A fitted model's guesses for known or invented materials.

When a vanadium substitutional on oxygen in sanmartinite (ZnWO4) is calculated with ML-HSE06 (remark: further charges may be stable), the acceptor ionization energy (0/−1) is 3.6 eV.
We ran ML-HSE06 on Cl on S's site in Ag2In2SeS3 (C2) (remark: further charges may be stable) and found that its acceptor ionization energy (0/−1) is 1.6 eV.
When a nickel substitutional on antimony in trigonal LaTiSbO6 (P-31c, #163) is calculated with ML-HSE06 (remark: further charges may be stable), the acceptor ionization energy (0/−1) is 1.1 eV.
We ran ML-r2SCAN+rVV10 with HSE06 band edges on Li(110) on Sr-ended SrHfO3(101) (orthorhombic perovskite structure) and found that its Schottky barrier to the conduction band is 1.5 eV.
We ran an ML model of a learned potential on amorphous La0.64Ge0.29Y0.07O1.156N0.326 and found that its density ρ is 5.6 g/cm^3.
When C5H9NO6P2S (P-1) is calculated with ML-r2SCAN, the hole effective mass mp* is 10 m_0.
When monoclinic Ca2BiSbO6 (P21/m, #11) is calculated with ML-r2SCAN, the shear modulus G is 68 GPa.
We ran ML-r2SCAN on a (100)-oriented surface of monoclinic InSnF3 (Cm, #8) and found that its specific surface energy is 0.1 J/m2.
When a neutral Cu vacancy in CuMnTe2 (I-42d) (Cu-rich) is calculated with ML-r2SCAN, the defect formation enthalpy ΔHf is 1.0 eV.
When Cd3Zr in contact with Al2O3 is calculated with ML-r2SCAN (remark: a learned potential made the glass; this method failed a lab check), the EWF is 3.7 eV.
When amorphous Nb41Te25Ta17Ti17 oxide is calculated with ML-r2SCAN (remark: a learned potential made the glass), the static relative permittivity is 24.
We ran ML-r2SCAN+rVV10 on amorphous Hf57Al36Mo7 oxide (remark: a learned potential made the glass) and found that its density ρ is 7.3 g/cm^3.
We ran ML-BEEF-vdW, on RPBE's structures on a (100)-oriented surface of cubic MgMnC2 (Fd-3m, #227) and found that its ΔE_ads of H* (DFT, BEEF-vdW) is -0.4 eV.
We ran ML-r2SCAN+U on a (10-10)-oriented surface of hexagonal SrFe4O7 (P63/m, #176) and found that its specific surface energy is 1.0 J/m2.
When SbON (P43212) is calculated with ML-r2SCAN+rVV10, the shear modulus G is 29 GPa.
When monoclinic P2O5 (C2/m, #12) is calculated with ML-r2SCAN, the average electron effective mass is 0.6 m_0.
When the In0.375Al0.4375Ga0.1875As/In0.6875Al0.3125As0.6875P0.3125 heterojunction, pseudomorphic on InP(001) is calculated with ML-HSE06 + spin-orbit coupling (remark: this method failed a lab check), the band offset VBM(first layer) − VBM(second layer) is 0.1 eV.
We ran ML-r2SCAN+rVV10 on amorphous As26Bi20Te33S21 (remark: a learned potential made the glass) and found that its density ρ is 5.3 g/cm^3.
We ran ML-r2SCAN on orthorhombic Na13Nb2Fe2 (Pna21, #33) and found that its formation energy from the elements is 0.2 eV atom⁻¹.
We ran ML-r2SCAN+U on monoclinic NaCrGe2O6 (C2/c, #15) and found that its shear modulus G is 59 GPa.
We ran ML-r2SCAN+rVV10 on tetragonal MgCd2As2 (I4mm, #107) and found that its formation energy from the elements is -0.3 eV atom⁻¹.
When monoclinic Zn2HfGeO6 (P21/c, #14) is calculated with ML-r2SCAN+rVV10, the formation energy from the elements is -2.4 eV atom⁻¹.
We ran ML-r2SCAN+rVV10 on BaSe3(001) (P-421m) on Zr3GeO8(001) (I-42m) (remark: this method failed a lab check) and found that its W_sep is 0.6 J/m2.
We ran ML-r2SCAN on a (211)-oriented surface of tetragonal Mn4FeS5 (P4/n, #85) and found that its specific surface energy is 0.5 J/m2.
When Sc2ZrAg (Fm-3m) is calculated with ML-r2SCAN, the bulk modulus K is 76 GPa.
We ran ML-r2SCAN+rVV10 on a (11-20)-oriented surface of hexagonal Tl2S3 (P61, #169) and found that its specific surface energy is 0.3 J/m2.
When the (100) surface of BaSr7H8S8I8 (P21/m) is calculated with ML-r2SCAN+rVV10, the ionization energy is 6.1 eV.
When Be(0001) on AlF3(01−12) (rhombohedral trifluoride structure) is calculated with ML-r2SCAN+rVV10 (remark: this method failed a lab check), the W_sep is 0.3 J/m2.
When Zn3Hf(SeO4)2(OH)6·3H2O (P63/mmc) is calculated with ML-HSE06, the optical dielectric constant is 2.7.
We ran ML-r2SCAN on a (110)-oriented surface of cubic MgNbOsAl (F-43m, #216) and found that its specific surface energy is 2.1 J/m2.
When Re(0001) on top of HfC(110) (rock salt structure) is calculated with ML-r2SCAN+rVV10 (remark: this method failed a lab check), the W_sep is 5.1 J/m2.
When orthorhombic YMoAlC (Amm2, #38) is calculated with ML-r2SCAN, from the Fermi surface, the mean intraband plasma frequency is 2.7 eV.